Estimated by a model fitted to DFT

{"compound": "film of Cd (0001) on ZrO₂ (1̄11) (baddeleyite type)", "method": "ML-estimated r2SCAN+rVV10", "remark": "this method failed a lab check: a work of adhesion's change between two substrates", "work of separation [J/m²]": 0.55}
{"compound": "orthorhombic BiVO₄ (010)/4H SiC (112̄0) junction", "method": "ML-estimated r2SCAN+rVV10", "work of separation [J/m²]": 2.89}